Machine-learning estimates, not calculations

Formula & Theory & Remark & Work of separation [J m-2] \\
\hline
NiGe(101) [Pnma]/Ag$_3$AsS$_4$(010) [Pmn2$_1$] interface & ML-predicted r²SCAN+rVV10 & this method failed a lab check: work of separation & 1.55 \\
Re(0001) on CaWO4(001) (scheelite structure) & ML-predicted r²SCAN+rVV10 & this method failed a lab check: a work of adhesion's change between two substrates & 0.94 \\
Ga(010) on a K2NiF4-type Sr$_2$TiO$_4$(001) substrate & ML-predicted r²SCAN+rVV10 & this method failed a lab check: a work of adhesion's change between two substrates & 0.82 \\
GeAsSe(001) [Pnna]/BiOF(001) [P4/nmm] interface & ML-predicted r²SCAN+rVV10 & - & 0.31 \\
AlAs(110) [F$\bar{4}$3m]/AlInAs$_2$(100) [P$\bar{4}$m2] [zincblende (110)] interface & ML-predicted r²SCAN+rVV10 & - & 1.87 \\
Pnma Ni2Si(101) on F-43m BN(110) & ML-predicted r²SCAN+rVV10 & this method failed a lab check: work of separation & 1.68 \\
Pt$_2$Te$_3$(0001) [R$\bar{3}$m]/AlAs(111)A [F$\bar{4}$3m] interface & ML-predicted r²SCAN+rVV10 & this method failed a lab check: work of separation & 0.64 \\
Ag$_3$Sn(021) [Pmmn]/SnO$_2$(101) [P4$_2$/mnm] interface & ML-predicted r²SCAN+rVV10 & this method failed a lab check: work of separation & 1.16 \\
YSi(001) [Cmcm]/NbSi$_2$(0001) [P6$_2$22] interface & ML-predicted r²SCAN+rVV10 & - & 2.43 \\
Ce(111) on a rock salt-type TiN(001) substrate & ML-predicted r²SCAN+rVV10 & this method has passed no lab check, and failed one on pairs that react & 2.2 \\
Ti$_5$Si$_4$(001) [P4$_1$2$_1$2]/RbH(100) [Fm$\bar{3}$m] interface & ML-predicted r²SCAN+rVV10 & this method failed a lab check: work of separation & 1.08 \\
PtAl(100) [P2$_1$3]/Nb(100) [Im$\bar{3}$m] interface & ML-predicted r²SCAN+rVV10 & - & 4.17 \\
Pnma LaScO3(111) on R-3m KHoS2(10-14) & ML-predicted r²SCAN+rVV10 & - & 1.1 \\
P63/mmc Ru(10-11) on Fm-3m K2PdCl6(110) & ML-predicted r²SCAN+rVV10 & this method failed a lab check: work of separation & 1.77 \\
Nb$_2$GaC(0001) [P6$_3$/mmc]/GeO$_2$(100) [P4$_2$/mnm] interface & ML-predicted r²SCAN+rVV10 & this method failed a lab check: work of separation & 4.1 \\
YPt$_2$(111) [Fd$\bar{3}$m]/VRh$_3$(100) [Pm$\bar{3}$m] interface & ML-predicted r²SCAN+rVV10 & - & 4.37 \\
NdMg$_2$(111) [Fd$\bar{3}$m]/In(101) [I4/mmm] interface & ML-predicted r²SCAN+rVV10 & - & 1.86 \\
YSi(010) [Cmcm]/MgB$_2$(10$\bar{1}$0) [P6/mmm] interface & ML-predicted r²SCAN+rVV10 & - & 2.8 \\
Nb$_5$Te$_4$(110) [I4/m]/PtSe$_2$(0001) [P$\bar{3}$m1] interface & ML-predicted r²SCAN+rVV10 & - & 0.4 \\
HfN(100) [Fm$\bar{3}$m]/PbI$_2$(0001) [P6$_3$mc] interface & ML-predicted r²SCAN+rVV10 & this method failed a lab check: work of separation & 0.56 \\
Mg(0001) on MoO2(100) (tugarinovite structure) & ML-predicted r²SCAN+rVV10 & this method has passed no lab check, and failed one on pairs that react & 1.87 \\
Cmcm TaB(010) on Pnma FeB(001) & ML-predicted r²SCAN+rVV10 & - & 4.39 \\
Ta$_5$Ge$_3$(110) [I4/mcm]/Ta(110) [Im$\bar{3}$m] interface & ML-predicted r²SCAN+rVV10 & - & 4.55 \\
P-4m2 CdZnTe2(100) [zincblende (110)] on Fd-3m C(100) & ML-predicted r²SCAN+rVV10 & - & 2.82 \\
I-42m V3S(110) on F-43m DyNiSb(100) & ML-predicted r²SCAN+rVV10 & this method failed a lab check: work of separation & 2.48 \\
Pm-3m NiAl(110) on P4/mmm Sr2Nb5O9(001) & ML-predicted r²SCAN+rVV10 & - & 1.55 \\
NbAs$_2$(001) [C2/m]/Ti$_2$O(01$\bar{1}$1) [P$\bar{3}$m1] interface & ML-predicted r²SCAN+rVV10 & - & 2.9 \\
BaO$_2$(110) [I4/mmm]/AlInN$_2$(110) [Pmc2$_1$] [wurtzite (10-10)] interface & ML-predicted r²SCAN+rVV10 & - & 1.04 \\
Er(0001) [P6$_3$/mmc]/MnIr(110) [P4/mmm] interface & ML-predicted r²SCAN+rVV10 & - & 3.8 \\
Im-3m Ra(100) on P6222 NbGe2(10-10) & ML-predicted r²SCAN+rVV10 & - & 1.88 \\
Nb(110) [Im$\bar{3}$m]/TiIr$_3$(100) [Pm$\bar{3}$m] interface & ML-predicted r²SCAN+rVV10 & - & 6.38 \\
Pm-3m HoRh(110) on Fm-3m CaF2(110) & ML-predicted r²SCAN+rVV10 & this method failed a lab check: work of separation & 0.92 \\